Fe3 Lu1 Si7 (#167)
functional: ML-r²SCAN
E_form: -0.32 eV per atom

a-Hf0.55La0.36Ga0.09O1.775
functional: ML-r²SCAN
remark: a learned potential made the glass
total dielectric constant (electronic + ionic): 20.7

Se3 Y2 (#70), native Y interstitial (Y(i))
functional: ML-r2SCAN+rVV10 with HSE06 band edges
remark: further charges may be stable
donor level (+/0) above Ev: 2.07 eV

K2 Se4 Zn1 Zr1 (120) (#31)
functional: ML-r2SCAN+rVV10
surface energy γ: 0.31 J m-2

amorphous Ta22Se78
functional: ML-r2SCAN with HSE06's shift
remark: a learned potential made the glass; this method failed a lab check
estimated optical band gap Eg from the Tauc plot: 1.65 eV

4H-SiC/a-Ti0.9P0.1O2.05 interface
functional: ML-r2SCAN with hybrid band edges
remark: a learned potential made the glass; this method failed a lab check
conduction band offset (CBO, Ti0.9P0.1O2.05 relative to 4H-SiC): -0.16 eV

LaOS(201) (Cmce)/Ca2Ta2O7(110) (Fd-3m) junction
functional: ML-r2SCAN+rVV10
remark: this method failed a lab check
ideal work of separation (W_sep): 1.06 J m-2

amorphous Mn46Nb16P18Pb20 alloy
functional: ML-r²SCAN
remark: a learned potential made the glass
mass per unit volume: 7.71 g cm⁻³

Na3Li3AlGaO6 (P21/c), at 300 K
functional: ML-r²SCAN
isotopically pure lattice thermal conductivity: 2.82 W m-1 K-1

Pb2ZrTiO6(110) (I4mm) [perovskite (100)]/MgSiAs2(110) (I-42d) junction
functional: ML-r2SCAN+rVV10
remark: this method failed a lab check
ideal work of separation (W_sep): 1.16 J m-2

I1 Mn1 O6 Tl1 (#149)
functional: ML-r²SCAN
remark: without LO-TO splitting
ω_max(Γ): 702 cm⁻¹

Ba8Pu9Be7FeN25 (P21/m)
functional: ML-r²SCAN
E_form: -1.19 eV per atom

Mn3Ta/a-HfO2 stack
functional: ML-r²SCAN
remark: a learned potential made the glass
unrelaxed W_sep: 3.14 J m-2

La2 Ta1 (#139)
functional: ML-r²SCAN
electron-phonon resistivity at 300 K: 66 μΩ cm

BaZrN2(001) (P4/nmm)/Si(110) (Fd-3m) junction, fit 3
functional: ML-r2SCAN+rVV10
remark: this method failed a lab check
ideal work of separation (W_sep): 0.70 J m-2

AlAs (F-43m), Ni on Al's site
functional: ML-r2SCAN with HSE06 band edges
remark: further charges may be stable
acceptor level (0/−) above Ev: 0.87 eV

Al1 F2 N1 Se1 Si1 (#14)
functional: ML-r2SCAN+rVV10
estimated VBM–CBM gap: 2.95 eV

amorphous Hf0.7Al0.3O1.35N0.34 on Si
functional: ML-r2SCAN with hybrid band edges
remark: a learned potential made the glass; this method failed a lab check
conduction band offset (CBO, Hf0.7Al0.3O1.35N0.34 relative to Si): 1.20 eV

Ni1 Ti2 Zn2 (001) (#65)
functional: ML-r²SCAN
OH adsorption energy using the regularized-restored SCAN (r²SCAN) functional: -1.72 eV

Al4 C1 O4 (#36), substitutional F on the O site (F(O)), at the defect's most favorable μ limit
functional: ML-r2SCAN with HSE06 band edges
remark: further charges may be stable
defect formation energy at mid-gap: 0.33 eV

F6 Hf1 Tl2 (#164)
functional: ML-r²SCAN
effective hole mass: 2.43 mₑ

CuAc2O4 (Pnma)
functional: ML-r²SCAN
static dielectric constant: 18.8

Cu2Bi contact to 6H-SiC(000-1)
functional: ML-r2SCAN with HSE06 band edges
remark: this method failed a lab check
ΦBn: 1.51 eV

Gd6 O12 Te1 (#148), Gd vacancy defect (Vac(Gd))
functional: ML-HSE06
remark: further charges may be stable
donor level (+/0) above Ev: 1.29 eV

Ba1 O2 (110) (#15), from the bulk band edges
functional: ML-r²SCAN
IP: 4.02 eV

SmBiOS2 (P4/nmm)
functional: ML-G0W0 with spin-orbit coupling
remark: 4f levels left out
estimated VBM–CBM gap: 1.05 eV

Sr10Si2Ge3 (R3)
functional: ML-r²SCAN
me*: 0.39 mₑ

Nb1 Rh3 Zn2 (#65)
functional: ML-r²SCAN
bulk modulus: 209 GPa

Cu4 Ni1 O5 (#29)
functional: ML-r2SCAN+U
G-modulus: 41.1 GPa

Cu2 Ni5 Rh2 (#12)
functional: ML-r²SCAN
unscreened plasma frequency: 4.70 eV

Ba7 F2 H12 (#139)
functional: ML-r²SCAN
me*: 0.95 mₑ

Pt, dilute Sb impurity
functional: ML-r²SCAN
solution enthalpy referenced to the pure solute element: -0.57 eV